Surrogate-model predictions

Mo (111) deposited on VTc (110) by ML-estimated r²SCAN+rVV10 => work of separation W_sep 4.76 J/m^2
LaGa2 (10-12) deposited on PdCu3 (110) by ML-estimated r²SCAN+rVV10 => work of separation W_sep 2.95 J/m^2
TiAlN2 (001) [rock salt (100)] deposited on FeSe2 (001) by ML-estimated r²SCAN+rVV10 (remark: this method failed a lab check: work of separation) => work of separation W_sep 1.96 J/m^2
Pb (111)–GaN (10−10) (wurtzite structure) interface by ML-estimated r²SCAN+rVV10 (remark: this method failed its lab check) => work of separation W_sep 0.95 J/m^2
P42/nmc Nb4O5(201) on Fm-3m La(111) by ML-estimated r²SCAN+rVV10 => work of separation W_sep 2.14 J/m^2
Fm-3m Pt(111) on Pm-3m Ca3PN(110) by ML-estimated r²SCAN+rVV10 (remark: this method failed a lab check: work of separation) => work of separation W_sep 1.76 J/m^2
PdCoO2 (0001) deposited on NbPd3 (001) by ML-estimated r²SCAN+rVV10 => work of separation W_sep 5.57 J/m^2
TiRe (111) deposited on YAg (111) by ML-estimated r²SCAN+rVV10 => work of separation W_sep 3.48 J/m^2
YPt2 (110) deposited on HfIr3 (100) by ML-estimated r²SCAN+rVV10 => work of separation W_sep 4.04 J/m^2
PtIn2 (111) deposited on MgAu (100) by ML-estimated r²SCAN+rVV10 => work of separation W_sep 1.73 J/m^2
I4/mmm Mn2Au(110) on R3m Sb2TeSe2(0001) by ML-estimated r²SCAN+rVV10 (remark: this method failed a lab check: work of separation) => work of separation W_sep 0.89 J/m^2
Ti3AlN (100) deposited on Sr2Nb5O9 (001) by ML-estimated r²SCAN+rVV10 => work of separation W_sep 3.15 J/m^2